Learned estimates of DFT results for materials that may not exist.

| Compound | Space group | System | Theory | Remark | E_vac − E_CBM [eV] |
|---|---|---|---|---|---|
| As4Fe3Si2(0 2 1) surface | C2/c | from the bulk band edges | ML-HSE06 hybrid DFT | - | 4.27 |
| AlDy3NiS7(12-30) surface | P63 | from the bulk band edges | ML-r2SCAN meta-GGA | 4f levels left out | 3.88 |
| CuGa3P2Se4Zr(1 1 4) surface | P-4m2 | from the bulk band edges | ML-HSE06 hybrid DFT | - | 4.21 |
| CaH2O2-II(0 0 1) surface | - | from the bulk band edges | ML-HSE06 hybrid DFT | - | -0.27 |